Estimates, from a fitted model

N3V has an ML-estimated elastic modulus of 140 gigapascals at room temperature.

Cu3GaN has an ML-estimated elastic modulus of 103 gigapascals at room temperature.